Estimates for ideal, clean interfaces

At the estimated r2SCAN+rVV10 level, orthorhombic Pt2Ge3(201)/monoclinic niobium triselenide (001) shows a work of separation of 0.9 J/m².